Estimates for ideal, clean interfaces

{"formula": "Cu(100) covered by Ni3B(010)", "xc": "ML-estimated r2SCAN+rVV10", "ideal work of separation [J m⁻²]": 4.21}
{"formula": "Ni3Sn4(001) covered by Ir2P(100)", "xc": "ML-estimated r2SCAN+rVV10", "ideal work of separation [J m⁻²]": 3.7}
{"formula": "Pm-3m Ni3Si(111) on R-3 BiI3(01-12)", "xc": "ML-estimated r2SCAN+rVV10", "remark": "this method failed a lab check: work of separation", "ideal work of separation [J m⁻²]": 1.22}
{"formula": "rhombohedral GeTe(11-20) covered by LiI(110)", "xc": "ML-estimated r2SCAN+rVV10", "ideal work of separation [J m⁻²]": 0.49}
{"formula": "I4/mmm VNi3(112) on Immm LiC(101)", "xc": "ML-estimated r2SCAN+rVV10", "remark": "this method failed a lab check: work of separation", "ideal work of separation [J m⁻²]": 1.85}
{"formula": "Pnma Ni2Si(100) on P4/nmm HfSiS(001)", "xc": "ML-estimated r2SCAN+rVV10", "ideal work of separation [J m⁻²]": 1.73}
{"formula": "Pt2Ge3(201) covered by In(001)", "xc": "ML-estimated r2SCAN+rVV10", "ideal work of separation [J m⁻²]": 1.67}
{"formula": "hexagonal MoS2(0001) covered by Sr(10-10)", "xc": "ML-estimated r2SCAN+rVV10", "remark": "this method failed a lab check: work of separation", "ideal work of separation [J m⁻²]": 1.18}